Learned estimates of DFT results for real and hypothetical materials

According to ML-DD-RSH-CAM, Nb3GaN6 (space group P1) has an estimated E_gap of 1.9 eV.
According to ML-DFT-HSE06, Ba8P4Br3I (space group R-3m) has an estimated E_gap of 1.9 eV.
According to ML-DFT-HSE06, Ti3O4(SO4)2 (space group Cccm) has an estimated E_gap of 4.0 eV.
According to ML-DD-r2SCANH with spin-orbit coupling, PaNaSe3 (space group Pm-3m) has an estimated E_gap of 1.4 eV.
At the ML-HSEsol level, ZnSrS2 (space group Pnma) shows an estimated E_gap of 3.2 eV.
At the ML-DFT-HSE06 level, AgSrAsO4 (space group Imma) shows an estimated E_gap of 3.0 eV.
According to ML-DFT-HSE06, Mg3BaLiK2CsF12 (space group Cmcm) has an estimated E_gap of 9.1 eV.
According to ML-DFT-HSE06, Dy3Tb6Te9AsN2 (space group P2_1/c) (remark: 4f levels left out) has an estimated E_gap of 1.1 eV.
According to ML-GW (G0W0@r2SCAN), K2BaUSe4 (space group P2/m) has an estimated E_gap of 1.8 eV.
According to ML-DFT-HSE06, MnZn3O2F6 (space group P-3m1) has an estimated E_gap of 4.3 eV.
At the ML model of an optimally tuned hybrid level, AlBe4GeN5 (space group Cm) shows an estimated E_gap of 6.0 eV.
According to ML-DFT-HSE06, Cs2ZrCl4F2 (space group Fm-3m) has an estimated E_gap of 5.6 eV.
At the ML-DFT-HSE06 level, CrCdF5 (space group C2/c) shows an estimated E_gap of 4.8 eV.
At the ML-DFT-HSE06 level, C16H16BrSnO3 (space group P2_1) shows an estimated E_gap of 3.3 eV.
According to ML-DFT-HSE06, Mg16Al24AsO48Se3 (space group F-43m) has an estimated E_gap of 0.8 eV.
According to ML-DFT-HSE06, Al4HgP4O (space group R3m) has an estimated E_gap of 2.1 eV.
At the ML-DFT-HSE06 level, NaAsF6·H2O (space group Imma) shows an estimated E_gap of 7.0 eV.
According to ML-DFT-HSE06, Cs2K2PoO6 (space group C2/m) has an estimated E_gap of 2.7 eV.
At the ML-DFT-HSE06 level, BaGeTe3 (space group P2_1/c) shows an estimated E_gap of 1.0 eV.
According to ML-DFT-HSE06, ZnCd2CaTe4 (space group I-4) has an estimated E_gap of 2.1 eV.
According to ML-DFT-HSE06, SrMgGe2F12 (space group P3) has an estimated E_gap of 8.4 eV.
At the ML-DFT-HSE06 level, LuLiK2Cl6 (space group Fm-3m) shows an estimated E_gap of 6.6 eV.
According to ML-DFT-HSE06, ZrCu2Sr2S5 (space group C2/m) has an estimated E_gap of 0.9 eV.
At the ML-DFT-HSE06 level, Pa2Cu2O7 (space group P-1) shows an estimated E_gap of 3.2 eV.
According to ML-DFT-HSE06, niobium oxynitride (space group Pca2_1) has an estimated E_gap of 2.5 eV.
At the ML-DFT-HSE06 level, PdSr4N4 (space group P-1) shows an estimated E_gap of 0.5 eV.
According to ML-DFT-HSE06, Ag3YSe3 (space group P-31m) has an estimated E_gap of 1.5 eV.
According to ML-DFT-HSE06, AlScMnTe4 (space group I-4) has an estimated E_gap of 2.2 eV.
At the ML-DFT-HSE06 level, ZrHfSc2O (space group P4/mmm) shows an estimated E_gap of 0.0 eV.
According to ML-DFT-HSE06, HgTa2O6 (space group Pbcn) has an estimated E_gap of 4.4 eV.
At the ML-DFT-HSE06 level, Ni3Th3Na2RbS9 (space group Cmcm) shows an estimated E_gap of 1.7 eV.
At the ML-G0W0 with spin-orbit coupling level, Ca3Rh(CN)3 (space group P63/m) shows an estimated E_gap of 1.7 eV.